These calculated values have been blurred a little, so none is exact.

Within the approximate r2SCAN meta-GGA approximation, the shift of the band offsets (In0.5Ga0.5As less InP) for Sc in place of Ga or In at the interface of In0.5Ga0.5As on InP(001) (1.43×10¹⁴ per cm²) takes the value about 0.0 eV.
The approximate r2SCAN+rVV10 with HSE06 band edges result for the conduction offset (film less substrate) of cubic GaP(110) deposited on cubic BeS(110) is about 0.02 eV.
For a system consisting of As_i migration in La2O3 (#164, hexagonal, q=-1) (remark: The lowest form's or the saddle's largest moves, in the smaller cell and then in HSE06, add up to over 0.8 Å, so HSE06's value is less sure), the approximate HSE06 hybrid DFT migration barrier (within the (0 0 1) plane) is about 0.8 eV.
We consider the F–Ge complex (F_C–Ge_Si) in 4H-CSi, for which the approximate HSE06 hybrid DFT binding energy (positive if they attract) (between neutral defects) is 0.2 eV.
